Surrogate-model predictions

Task: estimate the ML-r2SCAN+rVV10 result for R3̄m AgScO₂ (011̄2) covered by Im3̄m W (110) (remark: this method failed a lab check: work of separation).
Answer: W_sep 2.42 J/m^2

Task: estimate the ML-r2SCAN+rVV10 result for Cu (001) deposited on BeO (101̄0) (wurtzite structure) (remark: this method failed a lab check: a work of adhesion's change between two substrates).
Answer: W_sep 0.74 J/m^2

Q: What does ML-r2SCAN+rVV10 give for C2/m As₂Te₃ (001) covered by I4/m CsAgO (110)?
A: The W_sep is 0.35 J/m^2.

Q: What does ML-r2SCAN+rVV10 give for P6₃/mmc NiSb (101̄0) covered by I4₁/amd Sn (110)?
A: The W_sep is 1.44 J/m^2.

Q: What does ML-r2SCAN+rVV10 give for Cmcm HfGe2(010) on Pm-3m TbMg(100)?
A: The W_sep is 3.24 J/m^2.

Q: What does ML-r2SCAN+rVV10 give for Fm-3m MgSe(100) on F-43m CuI(100)?
A: The W_sep is 0.33 J/m^2.

Task: estimate the ML-r2SCAN+rVV10 result for Pm-3m CoAl(110) on P-43m Cu3TaTe4(100) (remark: this method failed a lab check: work of separation).
Answer: W_sep 1.14 J/m^2

Q: What does ML-r2SCAN+rVV10 give for Im3̄m Li (111) covered by P4/mbm V₃B₂ (100)?
A: The W_sep is 2.51 J/m^2.